Surrogate-model predictions

Within ML-predicted HSE06, F on the C site next to a Mg atom occupying a Si site in 4H-SiC is found to have a binding energy of the neutral pair of 5.74 eV.
One Cd atom in place of a host Hf atom directly beside one Ni atom in an interstitial position in monoclinic HfO2 (P21/c) was studied in ML-HSE06, where its binding energy (positive if they attract) (Cd_Hf(-2) + Ni_i(+2) → Cd_Hf–Ni_i(0)) equals 1.64 eV.